# Learned estimates of DFT results for materials that may not exist

ML-r²SCAN+rVV10 with HSE06 band edges run on P42/mnm ZnF2(110) on Fm-3m PbTe(100) finished: hole barrier from the film into the substrate = -4.83 eV
ML-r²SCAN+rVV10 with HSE06 band edges run on cubic ZrO₂(111)/cubic MgAl₂O₄(110) finished: hole barrier from the film into the substrate = 0.40 eV
ML-r²SCAN+rVV10 with HSE06 band edges run on Pnna GeAsSe(001) on Fm-3m CeO2(111) finished: hole barrier from the film into the substrate = 0.88 eV
ML-r²SCAN+rVV10 with HSE06 band edges run on orthorhombic Cd₂GeAs₄(001)/orthorhombic Gd₃GaO₆(110) (remark: 4f levels left out) finished: hole barrier from the film into the substrate = 2.42 eV